Estimates, from a fitted model

Columns: ML-estimated highest phonon frequency [THz]; ML-estimated enthalpy of formation [eV per atom]; ML-estimated shear modulus [gigapascals]
B0.92Al0.08N 40 -1.31 167
Ge2Se5Pb2 (space group P-3m1) 8.0 -0.41 15.8
H4BrNO4 110 -0.30 6.4
MoRb2O2Cl4 (space group C2/m) 27 -1.83 6.5
InYSmNaO5 20 -2.96 55
gallium copper oxide (Ga2CuO4) 22 -1.85 70
HoLiO5RbV 27 -2.86 33.7
Ga3TbB4S12 27 -0.91 22.9